Learned estimates of DFT results for materials that may not exist (not first-principles results).

According to ML-r²SCAN with HSE06 band edges, the TiZn2–SiGe (110) interface (remark: this method failed a lab check) has a Φ_Bn of 0.5 eV.
According to ML-r²SCAN with HSE06 band edges, the dizirconium silicide–AlGaN2 (000-1) interface (remark: this method failed a lab check) has a Φ_Bn of 1.6 eV.
At the ML-r²SCAN with HSE06 band edges level, the lithium–aluminum nitride (000-1) interface (remark: this method failed a lab check) shows a Φ_Bn of 2.4 eV.
At the ML-r²SCAN with HSE06 band edges level, Pt2Sn3 on c-BN(110) (remark: this method failed a lab check) shows a Φ_Bn of 2.3 eV.